# Surrogate-model predictions (not simulated directly)

Compound & Space group & System & Theory & Remark & Result \\
\hline
rhombohedral Ga2Ti3N2 & #166 & - & ML-r²SCAN & - & formation energy -1.2 eV per atom \\
Y2Fe2Ge2C & C2/m & - & ML-r²SCAN & - & predicted energy band gap 0.0 eV \\
BaPt4O9 & P321 & - & ML-r²SCAN & without LO-TO splitting & highest phonon wavenumber at q = 0 (without LO–TO splitting) 692 cm^-1 \\
orthorhombic Ag4Ti3Sc2 & #62 & - & ML-r²SCAN & - & formation energy -0.1 eV per atom \\
PdIn8Ga7Sb16 & Fmm2 & - & ML-r2SCAN+rVV10 & - & predicted energy band gap 0.0 eV \\
Li7Mn9Rh7O32 & Cm & - & ML-r2SCAN+U & - & m_e* 5 mₑ \\
CaYPtZn & Amm2 & - & ML-r²SCAN & - & formation energy -0.8 eV per atom \\
RaMg2P2 & P-3m1 & (0001) surface, from the bulk band edges & ML-HSE06 & - & IP 3.8 eV \\
Si0.625Ge0.3125Sn0.0625/In0.5Al0.4375Ga0.0625P on GaAs(110) & - & - & ML-HSE06 + spin-orbit coupling & this method failed a lab check & barrier height for holes going from Si0.625Ge0.3125Sn0.0625 to In0.5Al0.4375Ga0.0625P 0.9 eV \\
Ag3SnTe4 & I-42m & (001) surface & ML-r2SCAN+rVV10 & - & E_vac − E_F 5.4 eV \\
crystalline Hf3YN4–a-SiO2 interface & - & - & ML-r²SCAN & a learned potential made the glass & unrelaxed interfacial separation energy per unit area 1.1 J/m2 \\
β-In0.5Al1.5O3/β-Al0.75In0.5Ga0.75O3 heterojunction, coherently strained to (010)-oriented β-Al1.5In0.25Ga0.25O3 & - & - & an ML model of a dielectric-dependent hybrid + spin-orbit coupling & this method failed a lab check & barrier height for electrons going from β-Al1.5In0.5O3 to β-Al0.75In0.5Ga0.75O3 -0.9 eV \\
a-BaCOH (atomic ratio Ba:C:O:H = 8:67:7:18, 2.259 g/cm3) & - & - & ML-r2SCAN+rVV10 & a learned potential made the glass & formation energy -0.2 eV per atom \\
LuSi on InAs(110) & - & - & ML-r²SCAN & - & interface energy E_int -0.1 J/m2 \\
monolayer MoTe2 on Au(100) & - & - & ML-r2SCAN+rVV10 with HSE06 band edges & this method failed a lab check & electron Schottky barrier 0.7 eV \\
β-Ga2O3 (001)/AuSb2 interface & - & - & ML-r2SCAN with HSE06 band edges & this method failed a lab check & electron Schottky barrier 1.0 eV \\
TaN (10-11) (P-62m) on top of cubic Lu2O3 (110) & - & - & ML-r2SCAN+rVV10 & this method failed a lab check & W_sep 1.8 J/m2 \\
cubic AgSc3(111) surface & #221 & - & ML-GGA-PBEsol & - & E_vac − E_F 3.7 eV \\
orthorhombic Hg2GeO4 & #70 & - & ML-r²SCAN & without LO-TO splitting & highest phonon wavenumber at q = 0 (without LO–TO splitting) 788 cm^-1 \\
orthorhombic Tl2KPO4 & #31 & - & ML-r2SCAN+rVV10 & - & m_e* 0.5 mₑ \\
cubic CdS (110) on top of hexagonal MoTe2 (0001) & - & - & ML-r2SCAN+rVV10 & this method failed a lab check & W_sep 0.3 J/m2 \\
amorphous As68Nb17Ti15 oxide & - & - & ML-r2SCAN+rVV10 & a learned potential made the glass & formation energy -2.0 eV per atom \\
a-Al–B–Si–O (21.1 at.% Al, 9.2 at.% B, 8.1 at.% Si and 61.6 at.% O) & - & - & ML-r²SCAN & a learned potential made the glass & DC dielectric constant 6.0 \\
monoclinic TlNaS3(111) surface & #8 & from the bulk band edges & ML-HSE06 & - & IP 4.9 eV \\